Surrogate-model predictions

With estimated r²SCAN+rVV10, we obtain for a Pt2Si(100)/Ir(100) stack a work of separation of 4.22 J/m².

With estimated r²SCAN+rVV10, we obtain for an YPt2(110)/CuAu3(110) stack a work of separation of 3.31 J/m².

Calculations on a TaB2(10-12)/CuSe2(101) stack with estimated r²SCAN+rVV10 yield a work of separation of 2.89 J/m².

With estimated r²SCAN+rVV10, we obtain for a PdHg(101)/Ti3AlC(110) stack a work of separation of 3.41 J/m².

Calculations on an Al4CO4(010)/Ba2NF(10-14) stack with estimated r²SCAN+rVV10 yield a work of separation of 0.49 J/m².

Calculations on a NbP(001)/In2O3(100) stack with estimated r²SCAN+rVV10 (remark: this method failed a lab check: work of separation) yield a work of separation of 3.12 J/m².

With estimated r²SCAN+rVV10, we obtain for R-3m RbTmO2(0001) on F-43m GaN(110) a work of separation of 0.47 J/m².

Calculations on a Nb3B2(100)/NiB(111) stack with estimated r²SCAN+rVV10 yield a work of separation of 4.31 J/m².

Calculations on a Tc(0001)/BaZrO3(100) stack with estimated r²SCAN+rVV10 (remark: this method failed a lab check: work of separation) yield a work of separation of 1.47 J/m².

Calculations on a Cu2SnTe3(101)/tetragonal HfO2(101) stack with estimated r²SCAN+rVV10 (remark: this method failed a lab check: work of separation) yield a work of separation of 0.63 J/m².

Calculations on a Nb(100)/NbAs(101) stack with estimated r²SCAN+rVV10 yield a work of separation of 4.09 J/m².

With estimated r²SCAN+rVV10, we obtain for Fm-3m CoSi2(110) on Fm-3m CdF2(111) (remark: this method failed a lab check: work of separation) a work of separation of 0.92 J/m².

With estimated r²SCAN+rVV10, we obtain for P4/nmm TmOI(001) on Pn-3m Ag2O(100) a work of separation of 0.53 J/m².

With estimated r²SCAN+rVV10, we obtain for a FeNi3(100)/TiAl(110) stack a work of separation of 4.86 J/m².

Calculations on a PdTe(0001)/Zr3O(0001) stack with estimated r²SCAN+rVV10 yield a work of separation of 3.47 J/m².

Calculations on a SrS(100)/CuScO2(10-10) stack with estimated r²SCAN+rVV10 yield a work of separation of 0.49 J/m².

With estimated r²SCAN+rVV10, we obtain for a Pt2Te3(0001)/RuGa2(001) stack (remark: this method failed a lab check: work of separation) a work of separation of 1.17 J/m².

With estimated r²SCAN+rVV10, we obtain for a LaBi(100)/ScPd3(110) stack a work of separation of 2.18 J/m².

With estimated r²SCAN+rVV10, we obtain for P63/mmc Zn(10-10) on P6/mmm La10Si8O3(10-10) a work of separation of 1.78 J/m².

Calculations on Fm-3m Cu(111) on P63/mcm Y5Si3(0001) with estimated r²SCAN+rVV10 yield a work of separation of 2.51 J/m².

Calculations on a TiAl3(112)/BaAg5(11-21) stack with estimated r²SCAN+rVV10 yield a work of separation of 1.96 J/m².

With estimated r²SCAN+rVV10, we obtain for a FePt(001)/Fe(100) stack a work of separation of 4.38 J/m².

With estimated r²SCAN+rVV10, we obtain for a Mo2B(211)/BaZrO3(110) stack (remark: this method failed a lab check: work of separation) a work of separation of 1.83 J/m².

With estimated r²SCAN+rVV10, we obtain for Cmcm CaAg(001) on I41/amd Mo2N(001) a work of separation of 1.97 J/m².